Rough figures, taken from calculations and perturbed at random

Formula, Symmetry, System, Theory, Result
wurtzite gallium nitride, -, C–Sn defect pair (C_{N}–Sn_{Ga}), approximate HSE06, binding energy (positive if they attract) (C_N(-1) + Sn_Ga(+1) → C_N–Sn_Ga(0)) 0.73 eV
monoclinic hafnium oxide, #14, Ca–N defect pair (Ca_{Hf}–N_{O}), approximate HSE06, transition level above valence band (+3/+2) 0.65 eV